# Estimates from a network trained on simulations (not first-principles results)

Ge3O3N2 [Cmcm, no. 63], neutral O vacancy, O-rich; ML-r²SCAN; E_f 3.9 eV
Be2Sb3As2Te [P-4m2, no. 115], neutral Sb vacancy, Sb-rich; ML-r²SCAN+rVV10; E_f 1.1 eV
TiGeO4 [Pmn21, no. 31], neutral O vacancy, O-rich; ML-r²SCAN+rVV10; E_f 4.6 eV
Sc4SbTe4 [C2/m, no. 12], neutral Te vacancy, Te-rich; ML-r²SCAN; E_f 3.5 eV